Rough figures, taken from calculations and perturbed at random

hexagonal GaN, F-F pair (F_N–F_i)
functional: approximate DFT-HSE06
remark: F_i can rearrange into a lower defect
complex binding energy (Fermi level at the conduction band minimum, energy cost of separating the pair): 1.54 eV

ferroelectric orthorhombic HfO2, Sr-H pair (Sr_Hf–H_i)
functional: approximate DFT-HSE06
remark: the host may rearrange around Sr_Hf–H_i(+2); the host may rearrange around Sr_Hf–H_i(+1)
double donor level (+2/+1) above E_v: 0.49 eV

4H-SiC (P63mc), Ti on Si's site next to interstitial C
functional: approximate DFT-HSE06
complex binding energy (Ti_Si[0] + C_i[-1] → (Ti_Si–C_i)[-1], energy cost of separating the pair): 1.44 eV

β-Ga2O3 (C2/m), Mg on Ga's site next to interstitial H
functional: approximate DFT-HSE06
complex binding energy (Fermi level at the conduction band minimum, energy cost of separating the pair): 0.48 eV

wurtzite AlN (P63mc), Y-vacancy pair (Y_Al–V_N)
functional: approximate DFT-HSE06
complex binding energy (Fermi level in the middle of the gap, energy cost of separating the pair): 1.28 eV